{"formula": "Zn3BeS4", "sg": "I-42m", "case": "S migration by the interstitial mechanism, path: the easiest", "xc": "ML-HSE06 on a learned potential's paths", "migration energy barrier [eV]": 0.40}
{"formula": "AlGaCO", "sg": "P6_3mc", "case": "antisite carbon on the oxygen sublattice", "xc": "ML-HSE06", "remark": "further charges may be stable", "(0/−) defect level above the top of the valence band [eV]": 0.81}
{"formula": "CdAgCsBr4", "sg": "P2_1/m", "xc": "ML-r²SCAN+rVV10", "ΔEf [eV/atom]": -1.13}
{"formula": "ZnAgNaSiS4", "sg": "R3", "xc": "ML-r²SCAN+rVV10", "shear modulus μ [GPa]": 16.6}